Machine-learning estimates, not calculations

Crystal	Symmetry	Case	Method	Binding energy for Mg_Ga^{0} + Ti_Ga^{+} ⇌ (Mg_Ga-Ti_Ga)^{+} (positive means attraction) [eV]
indium gallium zinc oxide (InGaZnO4)	P2/m, No. 10	Mg incorporated on the Ga sublattice complexed with Ti incorporated on the Ga sublattice, ordered arrangement of the alloy atoms	ML-predicted HSE06	0.16